## Zn0.1875Cd0.0625Mg0.75Te/MgS0.0625Te0.9375 on CdSe0.0625Te0.9375(001)
ML-HSE06 + spin-orbit coupling results
remark: this method failed a lab check
barrier height for electrons going from Zn₀.₁₈₇₅Cd₀.₀₆₂₅Mg₀.₇₅Te to MgS₀.₀₆₂₅Te₀.₉₃₇₅: 0.1 eV